Predictions of a model fitted to DFT for possibly hypothetical materials

With ML-r2SCAN+rVV10, we obtain for C21H18Si (space group P-1) an estimated band gap of 3.2 eV. Calculations on RaNbF7 (space group P1) with ML-r²SCAN yield a hole mass of 15 m_e. Calculations on amorphous Al49Si33La18 oxide with ML-r2SCAN with HSE06's shift (remark: a learned potential made the glass; this method failed a lab check) yield an estimated Tauc gap of 6.5 eV. With ML-r²SCAN, we obtain for a W5Si3 contact to Si(111), with Se segregated at the interface an interface energy of 1.3 J/m². Calculations on the Ti2NbTe5PSe3(012) surface (space group P1) with ML-r2SCAN+rVV10 yield a surface energy of 0.3 J/m². With ML-HSE06+SOC, we obtain for the AlAs1−xPx (x = 0.125)–HgxZn1−xSe (x = 0.125) heterointerface, strained to InP (001) (remark: this method failed a lab check) an electron barrier from the first layer into the second of -0.3 eV. With ML-r²SCAN, we obtain for SrBi2Te4 (space group R-3m) (temperature: 300 K) an isotopically pure lattice thermal conductivity of 1.7 W/(m K). Calculations on Zr2V4O51 (space group I4/mmm) with ML-r2SCAN+rVV10 yield a shear modulus of 10 GPa. Calculations on Mg6MnSe8 (space group Fm-3m) (at 300 K) with ML-r²SCAN yield an isotopically pure lattice thermal conductivity of 4 W/(m K). With an ML model of a dielectric-dependent hybrid+SOC, we obtain for LaScO3/YAl0.5Sc0.5O3 on LaScO3(001) (remark: this method failed a lab check) a hole barrier from the first layer into the second of -0.1 eV. Calculations on P6/mmm ScB2(10-11) on Aem2 Bi2TeO5(100) with ML-r2SCAN+rVV10 with HSE06 band edges (remark: this method failed a lab check) yield an electron barrier of 0.8 eV. With ML-DD-RSH-CAM, we obtain for a Ni atom occupying a Zn lattice site in ordered Mg0.5Zn0.5O (space group P3m1) (remark: further charges may be stable) a transition level above valence band (0/-1) of 5.5 eV. Calculations on ZrIn2TeIrSe7 (space group P-1) with ML-r2SCAN+rVV10 yield a formation energy of -0.7 eV per atom. With ML-HSE, we obtain for a N atom occupying an O lattice site in ZnTaO3·H2O (space group Pnma) (remark: further charges may be stable) a transition level above valence band (0/-1) of 1.3 eV. Calculations on a-Fe0.53Ni0.24Hf0.23 with ML-r²SCAN (remark: a learned potential made the glass) yield a density of 10.3 g/cm³. With ML-r2SCAN+rVV10 on a learned potential's paths, we obtain for S vacancy hopping in Ba4Lu2Te4S3 (space group C2/m) (path: the easiest) a migration barrier of 1.9 eV.